monoclinic PrLiO2 (space group P21/c, monoclinic), Mg_Li center
functional: ML-r2SCAN with HSE06 band edges
remark: further charges may be stable; 4f levels left out
(+/0) level relative to the valence band maximum: 4.52 eV